Estimates, from a fitted model

Columns: ML-estimated volume per atom V₀ [Å^3]; ML-estimated thermal conductivity [W/(m K)]
MgGa1.98Bi0.02O4: 10.2 10.7
HoSi2SbOs2Au: 17.7 5.8
IrS: 15.4 32.4
LiCsPHO3: 15.6 1.09
TmMn2: 17.2 4.48
Ba2WS5: 26 1.08
MgRh2: 15.3 23.7
Sr3CoN3: 19.4 2.06
Ho3Fe5B2: 14.6 4.28
Li2Lu3In6: 23 26.7
Li9Ba3Sn12O32F2: 12.0 2.71
Cl2CuGe3H9NO2: 12.7 1.05
EuCuSeCl: 23 1.32
Na2P3AgO9: 13.3 1.40
LaBiPt5: 18.8 9.9
LaTa4: 22 11.3
LaGa10Si2: 18.9 18.5
SrAg8P4 (I4/m): 18.6 8.0
Al9Pd2 (P21/c): 16.5 40.3
TbIn4Au: 23 28.8
YbSmGe2Pt4: 18.1 8.6
Ca0.4Pb3.6Zr2Ta2O13: 14.1 1.23
C7H8PtI2N4: 14.1 2.08
H0.3Na0.7ReO4 (I41/a): 13.9 1.97
MnPb2O2I2: 26 0.97
cubic Gd6Fe23 (Fm-3m, cubic): 15.1 13.1
K2NbAlO3F4 (P21/c): 14.4 1.56
BaInGaO4: 15.4 3.33
K3SiO3F: 16.7 1.20
Cs2BaMg3P2S10: 26 0.82
CaV2(P2O7)2: 11.9 3.39
Eu5Mn2Ta5F: 24 1.86